A machine-learned model estimated all of the following values to approximate the stated functional; they are not calculations or measurements. Some random noise has been added.

What does estimated HSE give for the binding energy (positive if they attract) (between neutral defects) of a complex of a substitutional vanadium impurity at the Si site and a substitutional B impurity at the Ge site in zinc blende SiGe (F-43m, #216, modeled as an ordered alloy)? about 1.11 eV.
Applied to Ga on Ge's site next to Re on Ge's site in diamond-cubic Ge (Fd-3m), estimated HSE gives the complex binding energy (positive if bound) for neutral defects as 0.35 eV.
Going by estimated HSE, the trap binding energy (last interstitial only, all species neutral, positive if trapped) for the Cl interstitial trapped by the vacancy-dopant cluster Te3V in germanium (Ge) should be 2.49 eV.
With the estimated HSE functional, the interstitial binding energy (relative to the existing neutral cluster and a distant neutral interstitial, positive if bound) for a vacancy decorated with four Sb on adjacent substitutional sites in Si with an extra B atom between lattice sites attached works out to about 3.98 eV.
Method: estimated HSE; property: pairing energy (neutral pair from neutral constituents, positive if bound); structure: the Y_Si–Co_Si pair in silicon (Si); value: 1.94 eV.
